Q: What does ML-r2SCAN give for ordered Mg₁.₅Zn₀.₅Rh [Cmmm]?
A: The predicted band gap is 0.00 eV.

Task: estimate the ML-r²SCAN+rVV10 result for RbCaNb2O6 [P4/mmm].
Answer: bulk modulus 197 GPa